Task: estimate the ML-r2SCAN+rVV10 with HSE06 band edges result for a film of CoPt (100) (P4/mmm) on BiSe2 (100) (C2/m) (remark: this method failed a lab check).
Answer: Schottky barrier height for electrons 0.51 eV

Q: What does ML-r2SCAN+rVV10 give for AuTaSe4 (P63/mmc)?
A: The formation energy per atom is -0.43 eV per atom.

Task: estimate the ML-r2SCAN meta-GGA result for Mg4Cu3Ni (I4/mmm).
Answer: Drude plasma frequency 7.27 eV

Task: estimate the ML-r2SCAN with HSE06 band edges result for HfH2 on AlGaN2(000-1) (remark: this method failed a lab check).
Answer: Schottky barrier height for electrons 1.65 eV

Q: What does ML-r2SCAN+rVV10 give for bilayer Pb3SbSe4Br (remark: this method failed a lab check)?
A: The W_sep is 0.312 J/m^2.

Q: What does an ML model of a dielectric-dependent hybrid with spin–orbit coupling give for a Ba0.5Sr0.5TiO3/K0.5Ag0.5NbO3 heterostructure, strained to PbHfO3 (001) (remark: this method failed a lab check)?
A: The valence band offset (Ba0.5Sr0.5TiO3 relative to K0.5Ag0.5NbO3) is 0.01 eV.

Task: estimate the ML-r2SCAN meta-GGA result for the crystalline HfTiN2–Al2O3 interface, with 4.5 interfacial O atoms per nm² (remark: a learned potential made the glass; this method failed a lab check).
Answer: EWF 4.87 eV

Task: estimate the ML-HSE06 hybrid DFT result for the (10-10) Rb2PdC2 surface (P-3m1) (from the bulk band edges).
Answer: ionization potential (IP) 2.45 eV

Task: estimate the ML-r2SCAN+rVV10 result for LiTa3Ge4Se11S4 (Pmmn).
Answer: shear modulus of elasticity 17.0 GPa

Task: estimate the ML-r2SCAN+U result for Al2CuNiAs2O10 (P-1).
Answer: electron effective mass m* 20.2 m_e

Q: What does an ML model of the study of a defect (r2SCAN, against HSE06's band edges) give for an As atom occupying a Ge lattice site in GePoO4 (I41/amd) (remark: further charges may be stable)?
A: The defect formation energy at mid-gap under the most favorable growth conditions is -0.09 eV.

Task: estimate the ML-r2SCAN+U result for CdInSnMoO6 (R3).
Answer: bulk elastic modulus 178 GPa

Q: What does ML-HSE06 hybrid DFT give for the (11-1) surface of K3Al2As3 (P21/m) (from the bulk band edges)?
A: The ionization potential (IP) is 3.41 eV.

Q: What does ML-r2SCAN+rVV10 with HSE06 band edges give for Zr on Ga's site in GaAl4Sb5 (Imm2) (in the growth that favours it most) (remark: further charges may be stable)?
A: The formation energy (EF = Eg/2) is 2.23 eV.

Q: What does ML-r2SCAN+rVV10 give for the (101) surface of La3Pt8Hf3 (Pnnm)?
A: The work function is 3.59 eV.

Q: What does ML-r2SCAN meta-GGA give for ReO3 on GaAs(001)?
A: The interfacial energy is -0.64 J/m^2.

Q: What does ML-r2SCAN meta-GGA give for the crystalline Hf3VC4–Al2O3 interface (remark: a learned potential made the glass; this method failed a lab check)?
A: The EWF is 4.16 eV.

Q: What does an ML model of the study of a defect (r2SCAN, against HSE06's band edges) give for Li in an interstitial position in C3S (Ca3SiO5) (P63mc) (remark: further charges may be stable)?
A: The defect formation energy at mid-gap under the most favorable growth conditions is 0.78 eV.

Task: estimate the ML-r2SCAN meta-GGA result for the (10-1) Sr2BeWO6 surface (P21/c).
Answer: surface energy σ 1.10 J/m^2

Task: estimate the ML-r2SCAN with HSE06 band edges result for an O vacancy in Ta2Ir2O5(IrO3)2 (P21/c) (at the allowed chemical potentials that minimize its formation energy) (remark: further charges may be stable).
Answer: formation energy (EF = Eg/2) 2.31 eV

Q: What does ML-r2SCAN+rVV10 give for amorphous Zr72Te28 oxide (remark: a learned potential made the glass)?
A: The formation energy per atom (E_form) is -2.92 eV per atom.

Q: What does ML-r2SCAN meta-GGA give for Sn dissolved in Al at 850 K?
A: The grain-boundary segregation free energy ΔG_seg is -0.65 eV.

Task: estimate the ML-r2SCAN meta-GGA result for a neutral Ga vacancy in Ga2Au5In (I4/mmm) (at the Ga-rich extreme).
Answer: E_f -0.17 eV

Q: What does ML-r2SCAN meta-GGA give for glassy Nb2O5-CaO (29.1 mol% CaO, balance Nb2O5) (remark: a learned potential made the glass)?
A: The ε(0) is 21.5.

Q: What does ML-r2SCAN+rVV10 give for Cu3Te10W5Se2 (I-42m)?
A: The estimated band-gap energy is 0.00 eV.

Q: What does ML-HSE06 hybrid DFT give for PbGa12O19 (P63/mmc)?
A: The estimated band-gap energy is 4.09 eV.

Q: What does ML-r2SCAN+rVV10 with HSE06 band edges give for the PbSe (111) (Fm-3m)/Ge (111) (Fd-3m) heterojunction?
A: The valence band offset (PbSe relative to Ge) is -0.27 eV.

Task: estimate the ML-r2SCAN+rVV10 result for GdGaSi (P63/mmc).
Answer: estimated band-gap energy 0.00 eV

Q: What does ML-r2SCAN+rVV10 give for W2B (101) (I4/mcm)/KN3 (112) (I4/mcm) (remark: this method failed a lab check)?
A: The ideal work of separation is 1.49 J/m^2.

Task: estimate the ML-r2SCAN+rVV10 with HSE06 band edges result for a film of Ti3O (0001) (P-31c) on Li2AgSb (100) (F-43m) (remark: this method failed a lab check).
Answer: Schottky barrier height for electrons 0.75 eV

Task: estimate the ML-r2SCAN+rVV10 result for Gd2BiO2 (103) (I4/mmm)/AgInTe2 (001) (I-42d) (remark: this method failed a lab check).
Answer: ideal work of separation 0.82 J/m^2

Q: What does ML-r2SCAN meta-GGA give for the Pt3Cr–Al2O3 interface (remark: a learned potential made the glass; this method failed a lab check)?
A: The EWF is 5.07 eV.